crystal & space group & system & theory & remark & result \\
\hline
InAlP$_2$(110)/W$_2$B interface & - & - & ML-r²SCAN & - & energy per unit interface area 1.9 J/m^2 \\
LaAl$_x$Sc$_{1-x}$O$_3$ (x = 0.5)/KTaO$_3$ heterojunction, (001) orientation, at the in-plane lattice constant of KNbO$_3$ & - & - & an ML model of a dielectric-dependent hybrid + spin-orbit coupling & this method failed a lab check & valence band offset of LaAl$_{0.5}$Sc$_{0.5}$O$_3$ with respect to KTaO$_3$ 0.0 eV \\
platinum hafnium oxide PtHfO$_4$ & I4$_1$md & - & ML-r²SCAN, quasi-harmonic to first order & - & r²SCAN orientation-averaged coefficient of linear thermal expansion at 300 K 2 ppm/K \\
titanium tantalum aluminum nitride Ti$_3$TaAl$_2$N$_2$ & P3m1 & single Ta ↔ Al site swap, charge: 0 & ML-r²SCAN & - & antisite pair formation energy (nearby sites) 2.1 eV \\
monoclinic Y$_2$MoO$_6$ & - & (131)-oriented surface & an ML model of the study of adsorption in HSE06 (starting from r²SCAN's structures) & - & E$_{ad}$ of O using HSE06 2.5 eV \\
Ta7Y4MnO24 & P2, no. 3 & - & ML-HSE & - & formation enthalpy -3.1 eV/atom \\
CdSnP$_2$(100) with a NbAs(001) overlayer & - & - & ML-r²SCAN+rVV10 with HSE06 band edges & this method failed a lab check & E$_c$ − E$_F$ at the interface 0.6 eV \\
MgNiSi$_2$As$_4$ & I$\bar{4}$ & (101)-oriented surface & ML-r²SCAN & - & γ$_{surf}$ 0.7 J/m^2 \\